Machine-learning estimates, not calculations

crystal	symmetry	case	functional	result
LiTaO3	R3c	Nb in interstitial configuration, q = +5, rhombohedral	surrogate r2SCAN	diffusion barrier 3.92 eV
SiC	-	Zn_int^+1, 4H	estimated r2SCAN	migration barrier 1.15 eV
CdTe	-	0 state of He interstitial, zinc-blende	surrogate HSE06	diffusion barrier 0.55 eV
Ag	Fm-3m	Au_Ag-V_Ag pair, fcc	surrogate r2SCAN	rate-limiting migration barrier 0.83 eV
Si	Fd-3m	vacancy-mediated zinc diffusion, diamond-cubic, on Si's site, paired with a vacancy of Si, charge 0	ML-r2SCAN	rate-limiting migration barrier 1.46 eV
zinc-blende GaAs	-	Co_i carrying total charge +3	estimated r2SCAN	hopping barrier for long-range diffusion 1 eV
SnO	P4/nmm	+1 state of interstitial I, tetragonal	estimated r2SCAN	hopping barrier for long-range diffusion 0.66 eV
ZnSe	F-43m	Br migration by the interstitial mechanism, zinc-blende, charge +1	surrogate r2SCAN	migration energy 0.65 eV
orthorhombic YF3	-	+3 state of La on interstitial sites	estimated r2SCAN	migration barrier 2.12 eV
ZrO2	-	diffusing Lu interstitials in the +1 charge state, monoclinic	ML-r2SCAN	energy barrier for diffusion (excluding formation) 2.29 eV
zinc-blende ZnTe	-	0 state of interstitial He atoms	surrogate r2SCAN	rate-limiting migration barrier 0.67 eV
rutile GeO2	-	S in interstitial configuration in the 0 charge state	ML-HSE06	migration barrier 0.82 eV
LaAlO3	R-3c	+3 state of interstitially diffusing Lu, rhombohedral	ML-predicted r2SCAN	migration enthalpy 2.22 eV
CaF2	Fm-3m	-2 state of Si(F) diffusing via V(F), fluorite-type	ML-r2SCAN	migration barrier 2.39 eV
Y2O3	Ia-3	B on the Y site paired with a Y vacancy carrying total charge -3, bixbyite	estimated r2SCAN	activation energy for migration 2.17 eV
diamond	-	substitutional Ga on the C sublattice diffusing with a C vacancy, q = -1	ML-estimated r2SCAN	energy barrier for diffusion (excluding formation) 8.97 eV
MgO	Fm-3m	C migration by the vacancy mechanism, rock-salt, on O's site, paired with a vacancy of O, charge +2	ML-r2SCAN	migration energy 2.77 eV
orthorhombic Si2N2O	-	C(i)^0	estimated HSE06	migration barrier 1.93 eV
rutile SnO2	-	As(Sn) diffusing via V(Sn) in charge state -3	ML-HSE06	diffusion barrier 2.75 eV
La2O3	P-3m1	interstitial Au atoms in charge state +3, hexagonal	estimated HSE06	long-range migration barrier 1.15 eV
BN	P63/mmc	interstitial Re in charge state +1, hexagonal	surrogate r2SCAN	rate-limiting migration barrier 0.44 eV
polar orthorhombic HfO2	-	Ba on Hf moving with a neighbouring V_Hf in charge state -6	surrogate HSE06	rate-limiting migration barrier 2.96 eV
SiGe	F-43m	interstitial Co, q = +3, ordered zinc-blende	estimated r2SCAN	energy barrier for diffusion (excluding formation) 0.96 eV
β-Si3N4	-	S interstitial with charge +1	ML-estimated r2SCAN	diffusion barrier 0.6 eV
ZnS	F-43m	Ag atom at an interstitial site in the +2 charge state, zinc-blende	ML-estimated HSE06	energy barrier for diffusion (excluding formation) 0.42 eV
ZnO	P63mc	Sn in interstitial configuration in charge state 0, wurtzite	surrogate HSE06	energy barrier for diffusion (excluding formation) 1 eV
Sc2O3	Ia-3	As on interstitial sites in the -1 charge state, bixbyite	estimated r2SCAN	activation energy for migration 1.18 eV
HfZrO4	Pc	Au migration by the interstitial mechanism, ordered ferroelectric, charge +2	ML-estimated HSE06	migration barrier 1.74 eV
GaN	P63mc	Ta interstitial carrying total charge +4, wurtzite	ML-predicted r2SCAN	migration energy 1.61 eV
SiO2	P3221	hydrogen migration by the interstitial mechanism, α-quartz, charge +1	ML-estimated HSE06	migration barrier 0.48 eV
hcp Ti	-	Ti-site Sb with an adjacent Ti vacancy	surrogate r2SCAN	diffusion barrier 0.76 eV
TiO2	P42/mnm	Mo migration by the interstitial mechanism, rutile, charge +6	estimated r2SCAN	migration enthalpy 1.26 eV